Estimates, from a fitted model

Columns: ML-estimated band gap [electronvolts]; ML-estimated Debye temperature θ_D [K]; ML-estimated bulk modulus [GPa]
In₁.₅Zn₀.₅O₃, 3.09, 418, 180
NaCuZrS₃, 1.51, 278, 47
In2SbN3, 1.40, 344, 110
Si₀.₇₈Ge₀.₂₂, 1.02, 524, 90
Lu₀.₈₄Tm₀.₁₆AsO₄, 5.62, 426, 150
BaRbAs, 1.05, 150, 23
CsSrAsS₄, 2.87, 184, 21
K2GeO2, 3.34, 288, 30
Nb3KTe1.6Bi0.4O12, 3.31, 337, 74
AgLa₂S₃, 2.36, 259, 64
Ga0.8Cd0.26Sb0.74Te0.2, 0.74, 233, 54
BPF, 3.08, 315, 17
Na₇Co₁.₅Pt₀.₅O₆, 0.98, 354, 56
Li4Al2CuPd2Cl16, 2.30, 204, 19
Dy₄In₀.₉₄Bi₀.₀₆SbS₉, 1.96, 269, 67
Eu₃AlBiSeCl₁₀, 2.64, 183, 29